# A fitted model's guesses for real and hypothetical materials (not first-principles results)

formula	space group	method	me* [m₀]
cubic Na3Al3W2O12	Ia-3d	ML-r2SCAN meta-GGA	2.10
rhombohedral K5AuSb2	R-3m	ML-r2SCAN+rVV10	0.29
Li10MgPo3H6	Pm-3m	ML-r2SCAN meta-GGA	0.38
KCdInF6	P-31c	ML-r2SCAN meta-GGA	0.64
CsGdBaS3	Cmcm	ML-r2SCAN+rVV10	0.75
C4H4BrN2NaS3	C2/c	ML-r2SCAN+rVV10	3.8
tetragonal LiYAlPN4	I-4	ML-r2SCAN meta-GGA	0.87
monoclinic Mo(Te2O5)(TeO4)	Cc	ML-r2SCAN meta-GGA	3.0
triclinic RbNa8SbSO10	P-1	ML-r2SCAN meta-GGA	0.50
orthorhombic SrHfTe3	Pnma	ML-r2SCAN+rVV10	0.54
orthorhombic RaHo2Te4	Cmcm	ML-r2SCAN+rVV10	0.43
monoclinic CuGaSiTe4	Pc	ML-r2SCAN+rVV10	0.48
trigonal Ca4BiPbBr2O3F5	P3	ML-r2SCAN meta-GGA	0.83
monoclinic CsHgNiBr6	C2	ML-r2SCAN+U+rVV10	10.4
Ag2GaAlO4	P-3m1	ML-r2SCAN+rVV10	0.45
monoclinic Ba2Ca2Al2O7	P21/c	ML-r2SCAN meta-GGA	0.53